Surrogate-model predictions

compound	symmetry	case	theory	result
rutile SnO₂	-	iron diffusing interstitially, charge state 0	ML-predicted r2SCAN	migration barrier 0.42 eV
monoclinic HfO2	P21/c	Lu on Hf's site next to Mg on Hf's site	estimated HSE06	binding energy Eb (Lu_Hf⁻ + Mg_Hf⁰ → (Lu_Hf–Mg_Hf)⁻, positive if bound) 0.4 eV